Estimates, from a fitted model

For each compound: ML-estimated C44 [GPa]; ML-estimated average volume per atom [Å³]
Cs2LiBiCl6 = 10 30
Zr11Os4 = 48 20
TaNbPt = 80 16.9
KGaS2 (I4/mcm) = 14 25
Ni2Ge = 40 11.6
tetragonal CoO4 (I4/mmm) = 9 13.3
Mg0.5Cd0.5F2 = 32 12.0
NaCaF3 = 27 13.8
Cr3Co = 100 11.8
SrIn3 = 26 28
Ta0.8Zr0.2 = 55 19.1
Zn0.6808Pb0.0592Fe0.18Co0.08Al2O4 = 140 9.6
Eu3TlSn3F22 = 20 15.8
GdCo = 29 20
Ba0.3Sr0.7H2O2 = 16 11.9
Ca3Al2Si3S12 (Ia-3d) = 34 21
Cd2Ge = 26 23
GdCo3 = 39 15.0
Pr2Ho2Al2Sn = 36 27
Si2GeW5 = 110 14.4
K0.8Rb0.2I = 3.6 46
As6S5 = 7.5 26
Ca0.8Sr0.2O = 73 14.5
Nb0.45Se0.55 = 65 21
NiSiCu2 = 100 11.4
CdH2 = 14 12.4
Ru0.4Ti0.6O2 = 110 10.6
TiC0.133N0.817 (Fm-3m) = 180 9.8
Y0.98Lu0.02C0.964 = 55 16.8
Fe0.9Co0.1 = 110 11.8
Mn0.07Fe0.93 = 120 12.0
La0.8Ce0.2 = 18 37